# Learned estimates of DFT results for possibly hypothetical materials (not first-principles results)

We ran ML-r2SCAN meta-GGA on the (001) surface plane of monoclinic Si3BP5 in P21, monoclinic and found that its E_surf is 0.87 J m-2.
When interstitial Fe in Fe2O3 in R-3c (in the growth that favours it most) is calculated with ML-r2SCAN with HSE06 band edges (remark: further charges may be stable), the E_form (E_F at midgap) is 0.92 eV.